Task: estimate the ML-r²SCAN+rVV10 result for C6H8N2O4 (P21/c, No. 14).
Answer: hole effective mass 7 m_e

Task: estimate the ML-r²SCAN+rVV10 result for Ni3H20C21S6N11 (Pma2, No. 28).
Answer: hole effective mass 4 m_e